rutile IrO2(100)/β-Zr2N2S(10-10) contact
functional: ML-r2SCAN+rVV10 with HSE06 band edges
remark: this method failed a lab check
p-type barrier height: 0.59 eV

P14H6Br2O2 (P-1)
functional: ML-r2SCAN+rVV10
DOS effective mass m*_DOS (holes): 2.59 m_0

RbTlZrS3 (P2_1/m)
functional: ML-r2SCAN+rVV10
C44: 16.8 GPa

Ca3Zn3TeSe2S3 (P1)
functional: ML-r2SCAN+rVV10
arithmetic mean of the phonon frequencies: 170 cm-1

Ag3In8Ni (C2)
functional: ML-r2SCAN meta-GGA
quasi-static Q_LSPR (−ε1/ε2) at 633 nm: 1.09

TiPd4Au4 (R-3)
functional: ML-r2SCAN meta-GGA
vm: 2.02 km s⁻¹

Ca2MgBiSb (Cmc21), at 300 K
functional: ML-r2SCAN+rVV10
phonon thermal conductivity κph in grains of size 100 nm: 0.97 W m⁻¹ K⁻¹

Al8B2P (C2/m)
functional: ML-r2SCAN meta-GGA
absorptive part of the interband relative permittivity at 1 eV: 48.5

CaCu3Br8 (R-3m)
functional: ML-r2SCAN+U+rVV10
spacing between the uppermost valence band and the next one of like spin: 0.014 eV

CaCo2ZnGe2 (P-3m1)
functional: ML-r2SCAN meta-GGA
spectral reflectance R(λ) at 450 nm: 38.4 %

tetragonal SrTiN2(001) deposited on loellingite FeAs2(101)
functional: ML-r2SCAN+rVV10
minimum interfacial distance: 2.07 angstrom

Au2Co (Fd-3m)
functional: ML-r2SCAN meta-GGA
d ln μ/d ln V of the magnetic moment μ: 0.55

ordered Mg0.5Hg0.5S (Pmn2_1)
functional: ML-r2SCAN shifted to the HSE06 gap
direct absorption edge (α = 1 μm⁻¹): 2.04 eV

La5SnTe4 (I4/mmm)
functional: ML-r2SCAN+rVV10
absorptive part of the interband relative permittivity at 0.75 eV: 5.2

BeZnFeF7 (P2_1/c)
functional: ML-r2SCAN+U and HSE06
IR intensity of the most intense mode: 698 km/mol

KCaSb (P4/nmm)
functional: ML-r2SCAN+rVV10
hole effective mass mh* in the (001) plane: 3.7 m_0